Task: estimate the ML-r2SCAN with HSE06 band edges result for a Na-on-Si antisite in NaSi2P3 in Cc (under the most favorable growth conditions for the defect) (remark: further charges may be stable).
Answer: formation energy with Fermi level in mid gap 2.46 eV

Task: estimate the ML-r2SCAN+rVV10 with HSE06 band edges result for an O substitutional on As in ordered CdSn0.5Si0.5As2 in I-4 (under the most favorable growth conditions for the defect) (remark: further charges may be stable).
Answer: formation energy with Fermi level in mid gap 2.48 eV

Q: What does an ML model of the study of a defect (r2SCAN+rVV10, against HSE06's band edges, with one trapped carrier's self-interaction removed) give for Cl on S's site in LiHgZn2AlS5 in P1 (remark: further charges may be stable)?
A: The defect's formation energy in mid-gap, under the growth that favours it is 0.54 eV.

Task: estimate the ML-r2SCAN with HSE06 band edges result for Cs on Ca's site in CsCaF3 in Pm-3m (in the growth that favours it most) (remark: further charges may be stable).
Answer: formation energy with Fermi level in mid gap 0.07 eV

Q: What does ML-r2SCAN+rVV10 with HSE06 band edges give for a Li-on-Sb antisite in ordered Li3Sb0.5As0.5 in I41/amd (under the most favorable growth conditions for the defect) (remark: further charges may be stable)?
A: The formation energy with Fermi level in mid gap is 1.70 eV.

Q: What does ML-r2SCAN with HSE06 band edges give for Mg on Y's site in Y3InO6 in Cmc21 (in the growth that favours it most) (remark: further charges may be stable)?
A: The formation energy with Fermi level in mid gap is 1.06 eV.

Q: What does ML-r2SCAN+rVV10 with HSE06 band edges give for a Se-site vacancy in Y2PtSe4 in C2/m (under the most favorable growth conditions for the defect) (remark: further charges may be stable)?
A: The formation energy with Fermi level in mid gap is 2.36 eV.

Task: estimate the ML-r2SCAN with HSE06 band edges result for a Mg substitutional on Ga in CaGa2Ge2O8 in P21/c (under the most favorable growth conditions for the defect) (remark: further charges may be stable).
Answer: formation energy with Fermi level in mid gap 1.41 eV